# ML estimates for real and hypothetical materials

Calculations on amorphous Ge₃Sb₂SeS₄ with an ML model of a learned potential yield a density of 4.07 g/cm³.

Calculations on niobium(110)/hafnium diselenide monolayer with ML-r2SCAN+rVV10 yield a unrelaxed work of separation of 1.80 J/m².

With ML-r2SCAN, we obtain for a (0001) slab of Co₆TeO₁₂ in R3̄ an ionization potential of 6.81 eV.

Calculations on cubic HoHg(100)/triclinic HZO(001) [baddeleyite (001)] with ML-r2SCAN+rVV10 with HSE06 band edges (remark: this method failed a lab check; 4f levels left out) yield an electron barrier of 0.68 eV.

With ML-r2SCAN+U, we obtain for MnTi₃Ba₂(PO₄)₆ in C222₁ a mean electron effective mass of 27.6 electron masses.

With ML-r2SCAN, we obtain for the (100) surface of Sr5GaSi2 in I4/mcm a surface energy of 0.61 J/m².

Calculations on P-31m PbSb2O6(11-20) on P63/mmc MoSe2(0001) with ML-r2SCAN+rVV10 with HSE06 band edges yield a valence offset (film less substrate) of -1.88 eV.

With ML-HSE06, we obtain for ScMg₃Pt₁₂ in P4/mmm an estimated band gap of 0.00 eV.

Calculations on hexagonal chromium aluminum carbide (0001)/orthorhombic BaCu₂S₂(100) with ML-r2SCAN+rVV10 with HSE06 band edges (remark: this method failed a lab check) yield an electron barrier of 1.06 eV.

Calculations on PtZn on amorphous Al2O3 with ML-r2SCAN (remark: a learned potential made the glass; this method failed a lab check) yield an effective work function of 4.33 eV.

With ML-r2SCAN+rVV10, we obtain for amorphous Si₁₈.₄P₉.₈Ti₃.₅O₆₈.₃ (remark: a learned potential made the glass) a density of 2.44 g/cm³.

With ML-r2SCAN+rVV10, we obtain for RbCu₂TaTe₄ in Pma2 a bulk modulus of 21.4 GPa.